Estimated by a model fitted to DFT

crystal & functional & remark & interfacial work of separation [J/m^2] \\
\hline
Nb (110)/SiGe (110) stack & ML-predicted r2SCAN+rVV10 & this method failed a lab check: work of separation & 3.41 \\
W$_2$C (010)/Ta$_2$N (0001) stack & ML-predicted r2SCAN+rVV10 & - & 6.03 \\